Machine-learning estimates, not calculations

Task: estimate the ML-r2SCAN+rVV10 result for the titanium diboride (0001) [P6/mmm]/hafnium diboride (10-11) [P6/mmm] interface.
Answer: separation work 4.7 J m-2

Q: What does ML-r2SCAN+rVV10 give for the molybdenum mononitride (11-20) [P6$_3$mc]/vanadium aluminum carbide (0001) [P6$_3$/mmc] interface?
A: The separation work is 5.2 J m-2.

Task: estimate the ML-r2SCAN+rVV10 result for P-6m2 MoC(10-10) on P-4m2 InGaSb2(001) [zincblende (100)] (remark: this method failed a lab check: work of separation).
Answer: separation work 1.7 J m-2

Q: What does ML-r2SCAN+rVV10 give for P-6m2 WC(10-10) on Fdd2 Y3Ge5(011)?
A: The separation work is 2.7 J m-2.

Q: What does ML-r2SCAN+rVV10 give for Pm-3n W(110) on P212121 ZnO2H2(001) (remark: this method failed a lab check: work of separation)?
A: The separation work is 2.1 J m-2.

Q: What does ML-r2SCAN+rVV10 give for P4/mmm CuAu(001) on I4/m Ti5Te4(110)?
A: The separation work is 1.6 J m-2.

Q: What does ML-r2SCAN+rVV10 give for the palladium silicide (11-21) [P-62m]/zinc metavanadate (201) [C2/m] interface (remark: this method failed a lab check: work of separation)?
A: The separation work is 1 J m-2.

Task: estimate the ML-r2SCAN+rVV10 result for Pm-3m ScRh3(100) on Fm-3m Co(100).
Answer: separation work 4.5 J m-2

Task: estimate the ML-r2SCAN+rVV10 result for the CaTi$_2$O$_4$(001) [Cmcm]/calcium orthostannate (010) [Pbam] interface (remark: this method failed a lab check: work of separation).
Answer: separation work 2.7 J m-2

Task: estimate the ML-r2SCAN+rVV10 result for the manganese antimonide (10-10) [P6$_3$/mmc]/PbBi$_2$S$_4$(001) [Pnma] interface (remark: this method failed a lab check: work of separation).
Answer: separation work 1.1 J m-2

Q: What does ML-r2SCAN+rVV10 give for the Hf$_2$Te(001) [C2/m]/barium ditelluride (100) [I4/mcm] interface (remark: this method failed a lab check: work of separation)?
A: The separation work is 1 J m-2.

Task: estimate the ML-r2SCAN+rVV10 result for the CuMnAs(100) [P4/nmm]/silicon(100) [Fd-3m] interface (remark: this method failed a lab check: work of separation).
Answer: separation work 2.1 J m-2

Task: estimate the ML-r2SCAN+rVV10 result for the Al$_6$Ge$_5$(10-11) [R-3c]/iron diphosphide (001) [Pnnm] interface.
Answer: separation work 2.3 J m-2

Q: What does ML-r2SCAN+rVV10 give for the Ir$_4$Si$_5$(001) [P2$_1$/m]/Ba$_2$ZnO$_3$(001) [C2/c] interface (remark: this method failed a lab check: work of separation)?
A: The separation work is 1.9 J m-2.

Q: What does ML-r2SCAN+rVV10 give for Fm-3m Rh(100) on I4/mcm TiSb2(110)?
A: The separation work is 3.9 J m-2.

Task: estimate the ML-r2SCAN+rVV10 result for the SrSn(001) [Cmcm]/Cu$_2$SiSe$_3$(010) [Cc] interface (remark: this method failed a lab check: work of separation).
Answer: separation work 1 J m-2

Task: estimate the ML-r2SCAN+rVV10 result for the TaNi$_3$(001) [Pmmn]/discandium carbide (0001) [P-3m1] interface.
Answer: separation work 3.8 J m-2

Task: estimate the ML-r2SCAN+rVV10 result for Pnma NdScO3(001) on P4mm BaTiO3(110).
Answer: separation work 2.9 J m-2

Task: estimate the ML-r2SCAN+rVV10 result for the neodymium orthoborate (011) [Pnma]/silicon(110) [Fd-3m] interface.
Answer: separation work 0.9 J m-2

Q: What does ML-r2SCAN+rVV10 give for the niobium-germanium(100) [Pm-3n]/trinickel boride (011) [Pnma] interface?
A: The separation work is 4.9 J m-2.

Task: estimate the ML-r2SCAN+rVV10 result for the V$_3$Sn(110) [Pm-3n]/NbAu$_2$(10-11) [P6/mmm] interface.
Answer: separation work 4.3 J m-2

Task: estimate the ML-r2SCAN+rVV10 result for the Cu$_3$Al(001) [Pmmn]/antimony telluride (0001) [R-3m] interface (remark: this method failed a lab check: work of separation).
Answer: separation work 0.9 J m-2

Task: estimate the ML-r2SCAN+rVV10 result for the titanium diantimonide (112) [I4/mcm]/Pt$_3$Si(11-1) [C2/m] interface.
Answer: separation work 2.6 J m-2

Q: What does ML-r2SCAN+rVV10 give for P63/m Nb3Se4(10-10) on P63/mcm Zr5Al3C(10-10)?
A: The separation work is 1.7 J m-2.

Q: What does ML-r2SCAN+rVV10 give for Pbcn Mo2C(010) on P3121 Te(10-10) (remark: this method failed a lab check: work of separation)?
A: The separation work is 2.3 J m-2.

Q: What does ML-r2SCAN+rVV10 give for the LaZn(111) [Pm-3m]/titanium monoboride (101) [Pnma] interface?
A: The separation work is 3 J m-2.

Task: estimate the ML-r2SCAN+rVV10 result for the AuSn(10-10) [P6$_3$/mmc]/dinickel silicide (100) [Pnma] interface.
Answer: separation work 2.3 J m-2

Task: estimate the ML-r2SCAN+rVV10 result for the ZrNi$_3$(10-10) [P6$_3$/mmc]/Gd$_2$BiO$_2$(001) [I4/mmm] interface.
Answer: separation work 2.8 J m-2

Task: estimate the ML-r2SCAN+rVV10 result for tantalum(110)/Zr-terminated zirconium tin carbide (0001) (remark: this method has passed no lab check, and failed one on pairs that react).
Answer: ideal work of separation (W$_{sep}$) 4.1 J m-2

Task: estimate the ML-r2SCAN+rVV10 result for P-6m2 TaN(10-10) on Fm-3m NaCl(100) (remark: this method failed a lab check: work of separation).
Answer: separation work 0.2 J m-2

Task: estimate the ML-r2SCAN+rVV10 result for P42/mcm AgTaF6(001) on R-3c AlF3(01-12).
Answer: separation work 0.7 J m-2

Q: What does ML-r2SCAN+rVV10 give for the Pd$_7$Se$_2$(10-1) [P2$_1$/c]/molybdenum dioxide (001) [P4$_2$/mnm] interface?
A: The separation work is 1.6 J m-2.